Crystal; Symmetry; Method; Mean lattice thermal conductivity with one isotope of each element at 300 K by the Boltzmann equation in r2SCAN [W/(m K)]
Ag₂HgGeS₄; No. 111; ML-r²SCAN; 0.43
Al₂SiSe; No. 122; ML-r²SCAN+rVV10; 20.4